{"compound": "Zr3V2In6", "space_group": "Pmmn", "method": "ML-r2SCAN meta-GGA", "largest sphere-integrated spin magnetic moment [Bohr magnetons]": 2.15}
{"compound": "tetragonal Zr₂MgCu", "space_group": "P4mm", "method": "ML-r2SCAN meta-GGA", "cohesion energy [eV atom⁻¹]": 4.30}